Estimates, from a fitted model

For each compound: ML-estimated band-gap energy [eV]; ML-estimated melting point [K]
F6 Mo1 Rb1, 2.18 618
Ag5 O8 Re1 Zr1, 1.79 1113
Ag3 Mg4 P5 Si1, 1.43 1417
Bi1 Ga1 O6 Se1, 3.63 1198
Bi2 Cu4 I4 O27 V4, 1.88 1018
NdY₀.₁Sc₀.₉O₃, 5.52 2386
Na₀.₂₅Li₀.₇₅ScAs₂O₇, 5.22 1368
Ni₀.₇₂Mg₁.₂₈GeO₄ (Fd3̄m), 4.27 2116